These calculated values have been blurred a little, so none is exact

approximate HSE06 hybrid DFT run on wurtzite GaN [P63mc], O on N's site next to interstitial F (remark: F_i can rearrange into a lower defect) finished: binding energy E_b (Fermi energy at the conduction band edge, positive = bound) = 1.14 eV